Throughout this document, values are a machine-learned model's estimates of what the named functional would produce, not calculations or measurements. Some random noise has been added.

The pair binding energy that surrogate HSE06 assigns to InGaAs2 containing the Ag_i defect and the Ti interstitial as nearest neighbours (remark: all defects neutral) is 0.5 eV.
Checked the surrogate HSE06 pairing energy (isolated neutral defects minus neutral pair, positive if bound) for the nearest-neighbour pair of substitutional Se on the O site and one Se atom in place of a host O atom in TiO2 (P42/mnm) and got 1.2 eV.
Estimated binding energy (cost of moving the two defects far apart, all species neutral) for bulk hexagonal BN with the Ti-on-B substitution sitting right next to Hf on the B sublattice (surrogate HSE06): 1.32 eV.
The surrogate HSE06 value of the pair stabilization energy (energy saved by combining two neutral defects into a neutral complex) for a complex of an extra Pt atom between lattice sites and one Zr atom in place of a host Si atom at nearest-neighbour separation in β-Si3N4 is 1.08 eV.
At the surrogate HSE06 level, the binding energy for the nearest-neighbour pair of the Mo_La substitutional defect and one Ag atom in an interstitial position in LaAlO3 (R-3c) (remark: all defects neutral) is 3.8 eV.
Evaluating the binding energy (energy released when two neutral defects form a neutral pair) for one Hf atom in place of a host Cu atom adjacent to As substituting for O in cuprite Cu2O with surrogate HSE06 gives 0.8 eV.
If you need the neutral binding energy (referenced to the two isolated neutral defects, positive if pairing is favoured) for the first-neighbour pair formed by Au at an interstitial site and one Ti atom in an interstitial position in CdTe, surrogate HSE06 gives 1.4 eV.
The predicted pair binding energy for the first-neighbour pair formed by an extra H atom between lattice sites and the Mn_Al substitutional defect in θ-Al2O3 (remark: all defects neutral), using surrogate HSE06, is 1.56 eV.
